All values below are estimates from a machine-learned model of what the named method would give, not calculations or measurements. Some random noise has been added.

The ML-HSE06 functional places the pair binding energy (energy of the isolated neutral defects minus that of the neutral pair) for a pair of adjacent defects in wurtzite ZnO comprising the Sb-on-Zn substitution and Bi at a site normally held by Zn at 1.25 eV.
The predicted defect-pair binding energy (all species neutral, positive for attraction) for a complex of substitutional F on the O site and Ta at an interstitial site at nearest-neighbour separation in rutile SnO2, using ML-HSE06, is -0.85 eV.
Evaluating the complex binding energy (sum of the two neutral formation energies minus that of the neutral pair) for the 1NN complex of Br substituting for As with one Si atom in place of a host As atom in BAs (F-43m) with ML-HSE06 gives about 1.9 eV.
Turning to the nearest-neighbour configuration of O occupying one N site and Cl at a site normally held by N in GaN (P63mc), the ML-HSE06 pair stabilization energy (energy saved by combining two neutral defects into a neutral complex) amounts to about 0.89 eV.
The binding energy (drop in energy from two distant neutral defects to one neutral pair) for an interstitial Ru atom and interstitial H on neighbouring sites in Cu2O, according to ML-HSE06, is 2.1 eV.
In the case of the La_Hf substitutional defect adjacent to an extra Li atom between lattice sites in polar orthorhombic HfO2 (remark: all defects neutral), the defect-defect binding energy from ML-HSE06 is 5.27 eV.
The predicted pair binding energy (energy of the isolated neutral defects minus that of the neutral pair) for Re at a site normally held by Ga next to F at an interstitial site in InGaZnO4 (P2/m), using ML-HSE06, is 2.38 eV.
